Predictions of a model fitted to DFT for materials that may not exist (not first-principles results):

At the ML-DFT (r2SCAN) level, ordered CuTe0.5S1.5 (Cc) shows a stiffness coefficient c33 of 82 GPa.